These calculated values have been blurred a little, so none is exact

Task: estimate the approximate DFT-HSE06 result for the F-Sc pair (F(O)–Sc(Mg)) in rock-salt MgO.
Answer: double donor level (+2/+1) above Ev 5.02 eV

Task: estimate the approximate DFT-HSE06 result for the In-Mn pair (In(Ga)–Mn(Ga)) in wurtzite GaN.
Answer: acceptor level (0/-1) above Ev 1.45 eV

Q: What does approximate DFT-HSE06 give for the Y-H pair (Y(Ge)–H(i)) in alpha-quartz GeO2 (No. 152) (remark: the host may rearrange around Y_Ge–H_i(+2))?
A: The double donor level (+2/+1) above Ev is 0.96 eV.

Task: estimate the approximate DFT-HSE06 result for B on C's site next to interstitial H in C (Fd-3m).
Answer: binding energy for EF = Ev + Eg/2 (energy cost of separating the pair) 1.42 eV

Task: estimate the approximate DFT-HSE06 result for the Ga-Si pair (Ga(Zn)–Si(Zn)) in wurtzite ZnO (No. 186).
Answer: binding energy for (Ga(Zn)-Si(Zn))⁺³ from Ga(Zn)⁺¹ + Si(Zn)⁺² (energy cost of separating the pair) -1.31 eV

Task: estimate the approximate DFT-HSE06 result for the Al-vacancy pair (Al(B)–v(N)) in h-BN (No. 194).
Answer: binding energy for p-type limit, EF = Ev (energy cost of separating the pair) 2.54 eV

Q: What does approximate DFT-r2SCAN give for migration of the Pt(Cu)–v(Cu) pair in fcc Cu (No. 225)?
A: The migration barrier in all three dimensions is 1.28 eV.

Task: estimate the approximate DFT-r2SCAN result for interstitial vanadium diffusion in polar orthorhombic HfO2 (No. 29) (q = +5).
Answer: migration energy (Em) parallel to [0 0 1] 2.03 eV

Q: What does approximate DFT-r2SCAN give for interstitial B (B(i)) diffusion in fluorite-type CoSi2 (No. 225) (remark: The final single points moved r2SCAN's barrier by -0.30 eV, so it depends on the k-points, or on which electronic state a run finds; In r2SCAN a form with the displaced host atom further from the guest, or the host further rearranged, lies up to 0.7 eV below the lowest compact form)?
A: The migration barrier in all three dimensions is 1.83 eV.

Q: What does approximate DFT-HSE06 give for the Zr-vacancy pair (Zr(La)–v(La)) in hexagonal La2O3 (No. 164) (remark: the host may rearrange around Zr_La–v_La(0); the host may rearrange around v_La(-1))?
A: The binding energy for (Zr(La)-v(La))⁰ from Zr(La)⁺¹ + v(La)⁻¹ (energy cost of separating the pair) is 1.45 eV.

Task: estimate the approximate DFT-HSE06 result for a tellurium divacancy (v(Te)–v(Te)) in cubic ZnTe (remark: v_Te–v_Te can rearrange into a lower defect; v_Te can rearrange into a lower defect).
Answer: binding energy for (v(Te)-v(Te))⁰ from v(Te)⁰ + v(Te)⁰ (energy cost of separating the pair) 0.96 eV

Q: What does approximate DFT-r2SCAN give for migration of the In(Y)–v(Y) pair in rhombohedral YOF (No. 166) (q = -3)?
A: The migration energy in the (0 0 1) plane is 3.27 eV.

Q: What does approximate DFT-r2SCAN give for migration of the B(C)–v(C) pair in 4H-SiC (No. 186) (q = +1)?
A: The migration energy in the (0 0 1) plane is 5.24 eV.

Q: What does approximate DFT-r2SCAN give for migration of the N(P)–v(P) pair in zinc-blende InP (No. 216) (q = +1)?
A: The migration barrier in all three dimensions is 2.28 eV.

Task: estimate the approximate DFT-HSE06 result for the Ca-vacancy pair (Ca(Ga)–v(Ga)) in β-Ga2O3 (remark: Ca_Ga–v_Ga(-3) may not be converged; Ca_Ga–v_Ga can rearrange into a lower defect; the host may rearrange around v_Ga(-2); v_Ga can rearrange into a lower defect).
Answer: binding energy for (Ca(Ga)-v(Ga))⁻³ from Ca(Ga)⁻¹ + v(Ga)⁻² (energy cost of separating the pair) -0.42 eV

Q: What does approximate DFT-HSE06 give for the P-S pair (P(Si)–S(O)) in α-quartz SiO2?
A: The binding energy for EF = Ev + Eg/2 (energy cost of separating the pair) is 0.07 eV.

Q: What does approximate DFT-HSE06 give for the Ca-vacancy pair (Ca(Zr)–v(O)) in monoclinic ZrO2?
A: The double acceptor level (-1/-2) below Ec is 0.46 eV.

Task: estimate the approximate DFT-r2SCAN result for Hf migration by the interstitial mechanism in GaP (F-43m) (zinc-blende, charge +4).
Answer: migration barrier in all three dimensions 2.24 eV

Q: What does approximate DFT-r2SCAN give for interstitial Sb (Sb(i)) diffusion in rutile SnO2 (No. 136) (q = +3)?
A: The migration energy (Em) parallel to [1 -1 0] is 1.39 eV.

Q: What does approximate DFT-HSE06 give for Hf on Y's site next to a vacancy of O in cubic Y2O3 (Ia-3)?
A: The binding energy for n-type limit, EF = Ec (energy cost of separating the pair) is 0.48 eV.

Task: estimate the approximate DFT-HSE06 result for the C-In pair (C(As)–In(Ga)) in ZB GaAs.
Answer: binding energy for (C(As)-In(Ga))⁻¹ from C(As)⁻¹ + In(Ga)⁰ (energy cost of separating the pair) 0.1 eV

Task: estimate the approximate DFT-HSE06 result for the P-H pair (P(Si)–H(i)) in β-Si3N4 (remark: some electrons of P_Si–H_i(-4) may be the host's own; P_Si–H_i(-4) may not be converged; some electrons of P_Si(-3) may be the host's own).
Answer: binding energy for n-type limit, EF = Ec (energy cost of separating the pair) 0.16 eV

Q: What does approximate DFT-r2SCAN give for Be migration by the interstitial mechanism in Al2O3 (C2/m) (θ-phase, charge +2)?
A: The migration energy (Em) parallel to [0 1 0] is 0.5 eV.

Task: estimate the approximate DFT-HSE06 result for the Al-vacancy pair (Al(Ga)–v(Ga)) in InGaZnO4 (No. 10) (alloy with ordered site occupancy) (remark: the host may rearrange around Al_Ga–v_Ga(0); Al_Ga–v_Ga can rearrange into a lower defect; the host may rearrange around v_Ga(0); v_Ga can rearrange into a lower defect).
Answer: binding energy for (Al(Ga)-v(Ga))⁰ from Al(Ga)⁰ + v(Ga)⁰ (energy cost of separating the pair) -0.11 eV

Task: estimate the approximate DFT-HSE06 result for the F-vacancy pair (F(O)–v(O)) in bixbyite In2O3.
Answer: binding energy for (F(O)-v(O))⁺³ from F(O)⁺¹ + v(O)⁺² (energy cost of separating the pair) -0.71 eV

Task: estimate the approximate DFT-r2SCAN result for migration of the Cu(Zr)–v(Zr) pair in rock-salt ZrN (No. 225).
Answer: migration barrier in all three dimensions 2.89 eV

Q: What does approximate DFT-HSE06 give for the Mg-H pair (Mg(Ti)–H(i)) in rutile (TiO2) (remark: sensitive to the host's soft mode; the host may rearrange around Mg_Ti–H_i(+1))?
A: The binding energy for (Mg(Ti)-H(i))⁺¹ from Mg(Ti)⁰ + H(i)⁺¹ (energy cost of separating the pair) is 0.47 eV.

Task: estimate the approximate DFT-HSE06 result for the Cl-O pair (Cl(S)–O(S)) in 2H-WS2.
Answer: binding energy for neutral pair from neutral constituents (energy cost of separating the pair) 0.35 eV

Q: What does approximate DFT-HSE06 give for interstitial Fe (Fe(i)) diffusion in rhombohedral LiTaO3 (No. 161) (q = +3, unpaired electrons: 5) (remark: If the spin changes on the way, to 3 unpaired electrons, the barrier in r2SCAN could be as low as 2.51 eV)?
A: The migration barrier in all three dimensions is 2.69 eV.

Task: estimate the approximate DFT-r2SCAN result for Pd migration by the vacancy mechanism in Ir (Fm-3m) (fcc, on Ir's site, paired with a vacancy of Ir).
Answer: migration barrier in all three dimensions 2.18 eV

Q: What does approximate DFT-HSE06 give for Se on S's site next to a vacancy of Mo in 2H-MoS2 (P63/mmc)?
A: The binding energy for (Se(S)-v(Mo))⁰ from Se(S)⁰ + v(Mo)⁰ (energy cost of separating the pair) is 0.52 eV.

Q: What does approximate DFT-HSE06 give for the N-Ti pair (N(O)–Ti(Hf)) in HfZrO4 (No. 7) (alloy with ordered site occupancy)?
A: The transition level (+3/+1) above Ev is 1.89 eV.